Estimates from a network trained on simulations for possibly hypothetical materials (not first-principles results).

Compound & Space group & Case & Method & Remark & Result \\
\hline
K$_3$Nb$_2$Tl$_3$Se$_8$ & Pmmm, no. 47 & - & ML-HSEsol & - & E$_{form}$ -0.93 eV atom⁻¹ \\
In2Te5O13 & P-1 & In on O's site & ML-DD-RSH-CAM & further charges may be stable & charge-state transition level (0/-) referenced to the VBM 3.45 eV \\
Ti(SeO3)2 & Pa-3 & - & ML-r²SCAN+rVV10 & - & E$_{form}$ -1.71 eV atom⁻¹ \\
Nb(110) on TaB(111) (CrB structure) & - & - & ML-r²SCAN+rVV10 & this method failed a lab check & work of interfacial separation per unit area 4.82 J/m2 \\